Values estimated by a neural network for real and hypothetical materials

Calculations on Rb on Se's site in Rb2Se (Fm-3m) with ML-HSE06 (remark: further charges may be stable) yield an acceptor ionization energy (0/-) of 3.1 eV.